Estimates for ideal, clean interfaces

We ran ML-estimated r2SCAN+rVV10 on VFeSb(100) covered by cubic La(100) (remark: this method failed a lab check: work of separation) and found that its W_sep is 2.67 J/m².
We ran ML-estimated r2SCAN+rVV10 on Bi₂Se₃(0001) covered by BaGeF₆(11-20) and found that its W_sep is 0.17 J/m².
We ran ML-estimated r2SCAN+rVV10 on LiC(011) covered by PrOCl(001) and found that its W_sep is 0.22 J/m².
When GeSe(100) covered by MoC(10-10) is calculated with ML-estimated r2SCAN+rVV10 (remark: this method failed a lab check: work of separation), the W_sep is 1.18 J/m².